| Formula | Space group | Case | Method | Result |
|---|---|---|---|---|
| Zr₅Si₄(010) slab | Pnma, orthorhombic | - | ML-RPBE | OH adsorption energy (RPBE) -1.65 eV |
| Ag₂GeTe₃(031) slab | Imm2, orthorhombic | - | ML-RPBE | adsorption energy of atomic carbon at the GGA-RPBE level 4.29 eV |
| Er₃Ru₂Ge₂P(010) slab | Cmcm, orthorhombic | - | an ML model of the study of adsorption in HSE06+D4 (starting from r2SCAN's structures) | ΔE_ads of H (HSE06-D4) -0.71 eV |
| Sc₄ZnGa(201) slab | C2/m, monoclinic | - | ML-RPBE | adsorption energy of atomic hydrogen at the GGA-RPBE level -0.96 eV |
| Hf₁₂Si₈SeS₃(111) slab | Pmm2, orthorhombic | - | an ML model of the study of adsorption in HSE06+D4 (starting from r2SCAN's structures) | ΔE_ads of S (HSE06-D4) -2.57 eV |
| TiRhCu₂(112) slab | I4/mmm, tetragonal | - | ML-RPBE | adsorption energy of atomic hydrogen at the GGA-RPBE level -0.47 eV |
| La₂TcAg₆Sn₄Ir₈(111̄) slab | C2/m, monoclinic | - | an ML model of the study of adsorption in HSE06+D4 (starting from r2SCAN's structures) | E_ads of H₂O (HSE06+D4) -0.90 eV |
| FeSi₃(001) slab | P4/nmm, tetragonal | - | ML-RPBE | adsorption energy of atomic hydrogen at the GGA-RPBE level -0.20 eV |
| Fe₂Rh(100) slab | Cmmm, orthorhombic | - | ML-RPBE | OH adsorption energy (RPBE) -0.46 eV |
| FeZn₃(101̄0) slab | P6₃/mmc, hexagonal | - | an ML model of the study of adsorption in HSE06 (starting from r2SCAN's structures) | HSE06 adsorption energy of F -0.50 eV |
| Li2Co2Pt | R-3m | (0001) surface | ML-DFT (r2SCAN) | r2SCAN-calculated hydrogen adsorption energy ΔE_H -0.32 eV |
| FeSe(101̄1) slab | P6₃/mmc, hexagonal | - | ML-DFT (r2SCAN) | r2SCAN-calculated sulfur adsorption energy ΔE_S 0.02 eV |
| NbRu₄Ge₂(110) slab | P4₂/mnm, tetragonal | - | ML-RPBE | adsorption energy of atomic hydrogen at the GGA-RPBE level -0.63 eV |
| ZnNi7 | Fm-3m | (111) surface | an ML model of the study of adsorption in HSE06 (starting from r2SCAN+rVV10's structures) | HSE06 adsorption energy of COOH -1.13 eV |
| Y₄Co₃Al₁₆(001) slab | P4/mmm, tetragonal | - | ML-RPBE | adsorption energy of atomic nitrogen at the GGA-RPBE level -1.53 eV |
| Zn₄AgAu(001) slab | C2/m, monoclinic | - | ML-DFT (r2SCAN) | r2SCAN-calculated carbon adsorption energy ΔE_C 4.34 eV |
| LiScHfSe₄(001) slab | Imma, orthorhombic | - | ML-RPBE | adsorption energy of atomic hydrogen at the GGA-RPBE level 0.75 eV |
| CdSn₂As₂(001) slab | C2, monoclinic | - | an ML model of the study of adsorption in HSE06+D4 (starting from r2SCAN's structures) | E_ads of OH (HSE06+D4) 0.03 eV |
| Ti2CS2 | P-3m1 | (01-11) surface | an ML model of the study of adsorption in HSE06 (starting from r2SCAN's structures) | HSE06 adsorption energy of H -0.54 eV |
| Ba₆Pd₂Te(0001) slab | R3̄c, rhombohedral | - | an ML model of the study of adsorption in HSE06 (starting from r2SCAN+rVV10's structures) | HSE06 adsorption energy of C 3.65 eV |
| NiRh₃Au₄(011̄8) slab | R3̄m, rhombohedral | - | ML-RPBE | COOH adsorption energy (RPBE) -0.62 eV |
| TiO₂(010) slab | Pbca, orthorhombic | - | ML-DFT (r2SCAN) | r2SCAN-calculated oxygen adsorption energy ΔE_O 3.07 eV |
| Cr₁₀As₁₉(120) slab | P4₂/n, tetragonal | - | an ML model of the study of adsorption in HSE06 (starting from r2SCAN's structures) | HSE06 adsorption energy of CO -1.12 eV |
| CdZn₂Te₃(010) slab | Cc, monoclinic | - | an ML model of the study of adsorption in HSE06+D4 (starting from r2SCAN+rVV10's structures) | ΔE_ads of O (HSE06-D4) 1.99 eV |
| Hf₃TiN₅(110) slab | P1̄, triclinic | - | ML-DFT (r2SCAN) | r2SCAN-calculated hydrogen adsorption energy ΔE_H -0.33 eV |
| Zr3NbC4 | R-3m | (10-14) surface | ML-BEEF-vdW, on RPBE's structures | adsorption energy ΔE_H calculated with the BEEF-vdW functional -0.34 eV |
| HfZr₂Sc₆Al₃N₁₂(101̄1) slab | R3̄m, rhombohedral | - | ML-BEEF-vdW, on RPBE's structures | adsorption energy ΔE_S calculated with the BEEF-vdW functional -2.39 eV |
| HfSc₆N₆(100) slab | Fm3̄m, cubic | - | an ML model of the study of adsorption in HSE06+D4 (starting from r2SCAN's structures) | E_ads of CO (HSE06+D4) -3.37 eV |
| Ta₄Co₄Si₇(112) slab | I4/mmm, tetragonal | - | ML-DFT (r2SCAN) | r2SCAN-calculated hydrogen adsorption energy ΔE_H -0.94 eV |
| V₁₂PtSb₃(001) slab | Pmmm, orthorhombic | - | ML-RPBE | adsorption energy of atomic carbon at the GGA-RPBE level 0.40 eV |
| HfRh₂Pd(111) slab | P4/mmm, tetragonal | - | ML-DFT (r2SCAN) | E_ads of CO (r2SCAN) -2.50 eV |
| Li₂RuIrSi₂(001) slab | P4̄m2, tetragonal | - | ML-RPBE | OH adsorption energy (RPBE) -0.80 eV |